Rough figures, taken from calculations and perturbed at random.

The approximate r2SCAN meta-GGA data give the GB segregation free energy for the Cu impurity in W at T = 450 K as -1.30 eV.
Property: charge-state transition level (2+/0) referenced to the VBM; system: Na substituting for Cd neighboring P substituting for Te (NaCd–PTe) in cadmium(II) telluride (CdTe) (remark: the host may rearrange around Na_Cd–P_Te(+2); the host may rearrange around Na_Cd–P_Te(0); a lower state of Na_Cd–P_Te(0) may be missing); approximate HSE06 hybrid DFT value: about 0.68 eV.
Evaluating the single-vacancy formation energy for Cr migration by the vacancy mechanism in Ni (Fm-3m, fcc, on Ni's site, paired with a vacancy of Ni) with approximate r2SCAN meta-GGA gives 1.3 eV.
Property: upper bound for the barrier height of long-range 3-D migration; system: Ti-vacancy-assisted migration of Ti-site Ga in titania (TiO₂) (I4₁/amd, anatase, q = -5) (remark: The guest and the vacancy have formal charges of one sign, so they may repel, and be kept together only by the definition); approximate r2SCAN meta-GGA value: 2.8 eV.
In this work, the Schottky barrier to the valence band for Y on 4H-SiC(000-1) (remark: this method failed its lab check) at the approximate r²SCAN with HSE06 band edges level is about 0.90 eV.
The approximate HSE06 hybrid DFT number for the ΔEm for 3D migration of diffusion of interstitial Ca in yttrium oxide fluoride (YOF) (R-3m, rhombohedral, q = +2) (remark: In r2SCAN the search met a form with two or more host atoms on other elements' sites, 2.2 eV under the path's top) is 4.0 eV.
The predicted segregation energy from bulk GaN for Sb in place of N at the interface of In0.25Ga0.75N on GaN(0001) (2.85×10¹⁴ per cm²), using approximate HSE06 hybrid DFT, is -0.6 eV.
The value we adopt for the approximate r2SCAN meta-GGA segregation energy from bulk Si₀.₇₅Ge₀.₂₅ of the Si₀.₇₅Ge₀.₂₅/Si(110) heterostructure with an interfacial Ge or Si atom replaced by Sb (1.19×10¹⁴ cm⁻²) (remark: the alloy is an ordered stand-in) is -0.05 eV.
With exchange and correlation described by approximate r²SCAN+rVV10 with HSE06 band edges, the conduction band lineup (HfO₂ measured from MgMoN₂) for Pca21 HfO2(210) on P63/mmc MgMoN2(0001) is about 1.1 eV.
For the E_bind ((Sr_{Hf}-V_{O})[2−] formed from Sr_{Hf}[2−] + V_{O}[0], positive if bound) of Sr substituting for Hf neighboring an O monovacancy (SrHf–VO) in hafnium zirconate (HfZrO₄) (Pc, alloy in an ordered configuration), approximate HSE06 hybrid DFT yields about 0.7 eV.
The short answer is that the approximate HSE06 with spin–orbit coupling conduction band lineup (Al₀.₉₃₇₅Ga₀.₀₆₂₅As₀.₆₂₅Sb₀.₃₇₅ measured from In₀.₅Al₀.₅As) for In0.5Al0.5As/Al0.9375Ga0.0625As0.625Sb0.375 on InP(110) is about 0.53 eV.
What does approximate r2SCAN meta-GGA give for the ΔEm for 3D migration of diffusion of interstitial S in zinc(II) oxide (ZnO) (q = 0)? about 1.11 eV.
Property: conduction band lineup (Ca₄Sb₂O measured from Y₂MoO₆); system: an I4/mmm Ca₄Sb₂O(001)/C2/c Y₂MoO₆(100) heterostructure; approximate r²SCAN+rVV10 with HSE06 band edges value: 0.60 eV.
Density functional theory with approximate HSE06 with spin–orbit coupling puts the conduction band lineup (In₀.₈₇₅Ga₀.₁₂₅As measured from In₀.₈₁₂₅Ga₀.₁₈₇₅P) for In0.8125Ga0.1875P/In0.875Ga0.125As on InP(001) at about -0.68 eV.
The predicted E_bind ((Mg_{Ga}-Liᵢ)[0] formed from Mg_{Ga}[−] + Liᵢ[+], positive if bound) for Mg substituting for Ga neighboring a Li interstitial (Mg_{Ga}–Liᵢ) in gallium(III) nitride (GaN), using approximate r2SCAN meta-GGA, is about 0.9 eV.
Turning to Ta on Hf's site next to Y on Hf's site in HfZrO4 (Pc, an ordered alloy) (remark: some electrons of Ta_Hf–Y_Hf(-4) may be the host's own), the approximate PBE0 charge-state transition level (−/4−) referenced to the VBM amounts to 5.50 eV.
The unrelaxed work of separation obtained with approximate r2SCAN meta-GGA for the interface between crystalline Ti₃Nb and a-HfO₂, with 4.5 interfacial O atoms per nm² (remark: a learned potential made the glass) is about 3.8 J/m^2.
